Surrogate-model predictions

- α-Al2O3, C on O's site next to Fe on Al's site: ML-predicted HSE06 (remark: shallow levels aren't counted) +6/+5 thermodynamic level (from VBM) 0.37 eV
- cubic Y2O3 in Ia-3, Te_O-C_i pair: estimated HSE06 (remark: shallow levels aren't counted) thermodynamic 0/-1 level above the valence band 3.82 eV
- 4H-SiC, nearest-neighbor pair of substitutional carbon on the silicon sublattice and silver on the carbon site: estimated HSE06 (remark: shallow levels aren't counted) transition level above valence band (+2/+1) 0.38 eV
- zinc-blende ZnS, Hf-on-Zn substitution with substitutional Al on the Zn site as its nearest neighbour: ML-HSE06 (remark: shallow levels aren't counted) transition level above valence band (+2/+1) 2.12 eV